These calculated values have been blurred a little, so none is exact.

The predicted impurity segregation energy (interface minus bulk AlAs) for a substitutional Zn impurity (Al or Ga site) at the AlAs/GaAs(001) interface (1.56 × 10¹⁴ atoms per square centimeter), using approximate r²SCAN, is about -0.25 eV.
Note on diffusion of Ta-site Cr via Ta vacancies in WC-type NTa (P-6m2): highest transition state energy for dopant hopping with approximate r²SCAN is about 2.24 eV.
When Bi substituting for Ge or Si at the Si/Si0.75Ge0.25(001) interface (1.66 × 10¹⁴ atoms per square centimeter) (remark: the alloy is an ordered stand-in) is treated with approximate HSE, the impurity segregation energy (interface minus bulk Si0.75Ge0.25) is -0.03 eV.
Evaluating the change in electron barrier height (ΔΦB,n) for the Al_Si defect coordinated to 2 Ge and 2 Si at site 1 in plane 1 of Si0.5Ge0.5/a-Ti0.50(Si,Ge)0.50 junction sample 13 with approximate HSE06 with spin–orbit coupling gives 0.1 eV.
If approximate HSE is used for diffusion of Se-site Cl via Se vacancies in bulk 2H-Se2W (P63/mmc, singly positive), the resulting highest transition state energy for dopant hopping is about 3.0 eV.
According to approximate r²SCAN, the migration energy (Em) parallel to [0 1 0] for N hopping between interstitial positions in β-Ga2O3 (C2/m, singly positive, unpaired electrons: 2) (remark: If the spin changes on the way, to 0 unpaired electrons, the barrier in r2SCAN could be as low as 1.16 eV, or lower if opposite spins part; If the spin changes on the way, to 0 unpaired electrons, the barrier in HSE06 could be as low as 1.17 eV, or lower if opposite spins part; In r2SCAN, in the smaller cell, this record's own spin lies at only 1.11 eV at the highest saddle of the path with 0 unpaired electrons) equals about 1.90 eV.
Applied to the interface of GaP on Si(001), approximate r²SCAN gives the CBO (GaP − Si) as 0.5 eV.
For Ga hopping between interstitial positions in rhombohedral AlLaO3 (R-3c, singly positive), we find the approximate r²SCAN three-dimensional migration energy to be about 0.79 eV.
For the junction between Al0.8125Ga0.1875As and In0.0625Al0.9375As, (001) orientation, at the in-plane lattice constant of AlAs0.5625P0.4375, the approximate HSE06 with spin–orbit coupling CBO (second layer − the first layer) is -0.3 eV.
The table lists the approximate HSE E_bind (positive means attraction) for neutral defects for the N-N pair (NTe–NTe) in cubic TeZn (F-43m) (remark: a lower state of N_Te–N_Te(-1) may be missing) as 0.29 eV.
The CBO (film − the substrate) obtained with approximate r2SCAN+rVV10 with HSE06 band edges for the orthorhombic La4O4Se3(100)/hexagonal SrAgP(10-10) heterointerface is about 0.12 eV.
